Machine-learning estimates, not calculations

compound; case; theory; remark; transition level above valence band (+3/+2) [eV]
anatase TiO₂; defect pair of the vanadium interstitial and the Li interstitial; ML-DFT-HSE06; shallow levels aren't counted; 3